# Learned estimates of DFT results for possibly hypothetical materials

* Fe(110)/Ta2B(101) interface: ML-r2SCAN+rVV10 (remark: this method failed a lab check) equilibrium contact angle 52 deg
* Pb(001)/W-ended W2B(001) interface: ML-r2SCAN+rVV10 (remark: this method failed a lab check) equilibrium contact angle 0 deg
* Li(110)/Si-ended W5Si3(110) interface: ML-r2SCAN+rVV10 (remark: this method failed a lab check) equilibrium contact angle 1 deg
* Pd(111)/rutile-type GeO2(100) interface: ML-r2SCAN+rVV10 (remark: this method failed a lab check) equilibrium contact angle 128 deg
* Ti(0001) on Al2SiO5(001) (andalusite structure): ML-r2SCAN+rVV10 (remark: this method failed a lab check) equilibrium contact angle 98 deg
* Cu(111) on LaGaO3(120) (orthorhombic perovskite structure): ML-r2SCAN+rVV10 (remark: this method failed a lab check) equilibrium contact angle 114 deg
* Na(110) on N-ended Ti3AlN(111) (antiperovskite structure): ML-r2SCAN+rVV10 (remark: this method failed a lab check) equilibrium contact angle 2 deg
* Au(111) on TiSi(210) (FeB structure): ML-r2SCAN+rVV10 (remark: this method failed a lab check) equilibrium contact angle 12 deg
* Fe(110)/KMgF3(110) interface: ML-r2SCAN+rVV10 (remark: this method failed a lab check) equilibrium contact angle 136 deg
* Sn(100)/Ti2N(101) interface: ML-r2SCAN+rVV10 (remark: this method failed a lab check) equilibrium contact angle 0 deg
* Os(0001)/PbF2(111) interface: ML-r2SCAN+rVV10 (remark: this method failed a lab check) equilibrium contact angle 139 deg
* Sr(111)/ZrSiO4(100) interface: ML-r2SCAN+rVV10 (remark: this method failed a lab check) equilibrium contact angle 4 deg
* Tl(0001)/Mo-ended Mo3Si(110) interface: ML-r2SCAN+rVV10 (remark: this method failed a lab check) equilibrium contact angle 0 deg
* Ru(0001)/NaTaO3(010) interface: ML-r2SCAN+rVV10 (remark: this method failed a lab check) equilibrium contact angle 139 deg
* Nb(110)/Si2N2O(110) interface: ML-r2SCAN+rVV10 (remark: this method failed a lab check) equilibrium contact angle 88 deg
* Cu(001)/ScPO4(100) interface: ML-r2SCAN+rVV10 (remark: this method failed a lab check) equilibrium contact angle 130 deg